Properties predicted by machine learning for possibly hypothetical materials (not calculations).

Crystal, Space group, Method, Hole-band spin splitting [meV]
CsK4FeO4, Pbca, ML-r2SCAN + spin-orbit coupling, 0.0
lithium magnesium aluminum selenide (LiMgAlSe3), No. 99, ML-r2SCAN + spin-orbit coupling, 0.0
GeH4Se, No. 38, ML-r2SCAN + spin-orbit coupling, 0.3
platinum aluminum niobium oxide (PtAlNbO6), No. 4, ML-r2SCAN + spin-orbit coupling, 35.6
C30H28B2N2O4, P-1, ML-r2SCAN + spin-orbit coupling, 0.0
Sr3Ca8CdSb3As5, No. 99, ML-r2SCAN + spin-orbit coupling, 0.0
yttrium indium telluride (YInTe3), No. 40, ML-r2SCAN + spin-orbit coupling, 0.4
C7H7TiCuN, No. 14, ML-r2SCAN + spin-orbit coupling, 0.0
Fr2XeF8, No. 156, ML-r2SCAN + spin-orbit coupling, 2.8
C18H33N3O5, No. 1, ML-r2SCAN + spin-orbit coupling, 0.0
Ba3ZnSb2O9, No. 164, ML-r2SCAN + spin-orbit coupling, 0.0
C18H8F16Br2N4, No. 2, ML-r2SCAN + spin-orbit coupling, 0.0
RbGeIBr2, No. 11, ML-r2SCAN + spin-orbit coupling, 0.0
NaNiBiO6, P312, ML-r2SCAN + spin-orbit coupling, 39.2
KSb3S4Cl2, No. 38, ML-r2SCAN + spin-orbit coupling, 3.5
lanthanum cerium gallium oxide (LaCeGaO5), No. 61, ML-r2SCAN + spin-orbit coupling, 0.0
C14H11N3S, No. 5, ML-r2SCAN + spin-orbit coupling, 0.0
Cd2TiO3F2, P4/nmm, ML-r2SCAN + spin-orbit coupling, 0.0
AgCaIrF6, F-43m, ML-r2SCAN + spin-orbit coupling, 13.8
Rb4Sc2PbSn, Amm2, ML-r2SCAN + spin-orbit coupling, 5.4
C12H11ClGe4O, P-1, ML-r2SCAN + spin-orbit coupling, 0.0
C13H18Si2S4, No. 9, ML-r2SCAN + spin-orbit coupling, 0.1
C13Na12F3NO2, No. 4, ML-r2SCAN + spin-orbit coupling, 0.0
Na2InBS4, No. 82, ML-r2SCAN + spin-orbit coupling, 0.2